Learned estimates of DFT results for possibly hypothetical materials (not calculations).

film of Ti₃Ir on GaN(0001) by ML-r²SCAN with HSE06 band edges (remark: this method failed a lab check) => Schottky barrier Φ_n 0.5 eV
film of ZrNi₂Ga on ZnO(101̄0) by ML-r²SCAN with HSE06 band edges (remark: this method failed a lab check) => Schottky barrier Φ_n -0.3 eV
film of Pt₅Ga₃ on diamond(001) by ML-r²SCAN with HSE06 band edges (remark: this method failed a lab check) => Schottky barrier Φ_n 4.6 eV
RhTe on Si(110), with segregated Au by ML-r²SCAN with HSE06 band edges (remark: this method failed a lab check) => Schottky barrier Φ_n 0.6 eV
ScNi2Ga on ZnO(0001) by ML-r²SCAN with HSE06 band edges (remark: this method failed a lab check) => Schottky barrier Φ_n -0.8 eV
film of NiIr₂ on O-terminated diamond(111) by ML-r²SCAN with HSE06 band edges (remark: this method failed a lab check) => Schottky barrier Φ_n 3.7 eV
film of ScNi on c-BN(001) by ML-r²SCAN with HSE06 band edges (remark: this method failed a lab check) => Schottky barrier Φ_n 3.4 eV
film of Ta₂Ni on InAs(001) by ML-r²SCAN with HSE06 band edges (remark: this method failed a lab check) => Schottky barrier Φ_n -0.3 eV